Compound  Space group  System  Theory  Remark  Result
Na7Al3O8  P-1  (110) surface, from the bulk band edges  ML-r2SCAN  -  ionization potential 4.25 eV
a-Ge–Se–S (18 at.% Ge, 12 at.% Se and 70 at.% S)  -  -  ML-r2SCAN+rVV10  a learned potential made the glass  Young's modulus E 11.1 GPa